Cs2CaCdF6 (#225) by ML-HSE06 -> predicted bandgap 7.43 eV
Al3Ag6Ir2F26 (#2) by ML-HSE06 -> predicted bandgap 0.42 eV
SrB2O3F2 (P31m) by ML-HSE06 -> predicted bandgap 8.93 eV
PtHfTeSe6 (P1) by ML-G0W0 with spin-orbit coupling -> predicted bandgap 0.77 eV